Surrogate-model predictions for materials that may not exist (not simulated directly)

| crystal | symmetry | system | method | remark | result |
|---|---|---|---|---|---|
| AlP₀.₂₅As₀.₇₅–Ga₀.₈₇₅In₀.₁₂₅Sb heterointerface grown on GaSb(110) | - | - | ML-HSE06 + spin-orbit coupling | this method failed a lab check | electron barrier from AlAs₀.₇₅P₀.₂₅ into In₀.₁₂₅Ga₀.₈₇₅Sb 0.4 eV |
| TbLa₂Au₂P₄ | C2/m | V(Tb)⁰, Tb-rich conditions | ML-DFT (r2SCAN) | - | formation energy 6.3 eV |
| V2CSn3 | P-4m2 | - | ML-r²SCAN, quasi-harmonic to first order | - | direction-averaged linear expansion coefficient α_L(300 K) computed with the r2SCAN functional 11 ppm/K |
| Ca6Co3RuO12 | P-4 | at 300 K | ML-r²SCAN+U | - | lattice thermal conductivity κ_l in the absence of isotopic disorder 2.8 W m-1 K-1 |
| a-SiPBOx (Si:P:B = 66:22:12) | - | - | ML-r²SCAN with HSE06's shift | a learned potential made the glass; this method failed a lab check | predicted Tauc bandgap E_g 7.9 eV |
| Sc2TeO6 | P321 | - | ML-DFT (r2SCAN) | - | ΔH_f -2.7 eV atom⁻¹ |
| KScCl₂F₂(1 0 5) slab | P4/mmm | from the bulk band edges | ML-hybrid DFT (HSE06) | - | ionization potential (IP) 8.8 eV |
| NaCl(100) [Fm3̄m]/BaSnO₃(110) [Pm3̄m] interface, lattice match 2 | - | - | ML-r²SCAN+rVV10 with HSE06 band edges | - | hole barrier from NaCl into BaSnO₃ -0.4 eV |
| a-Ta–W–N–H (21 at.% Ta, 18 at.% W, 34 at.% N and 27 at.% H, ρ = 2.007 g/cm³) | - | - | ML-DFT (r2SCAN) | a learned potential made the glass | DC dielectric constant 15 |
| Au₃Cu/ZnTe(001) Schottky junction | - | - | ML-DFT (r2SCAN) | - | interfacial energy σ 0.7 J m-2 |
| NaMnN2 | I-42d | - | ML-hybrid DFT (HSE06) | - | predicted bandgap energy 0.4 eV |
| Pnma YF3(010) on I4/m Ba2CaWO6(110) | - | - | ML-r²SCAN+rVV10 with HSE06 band edges | - | hole barrier from YF₃ into Ba₂CaWO₆ -3.3 eV |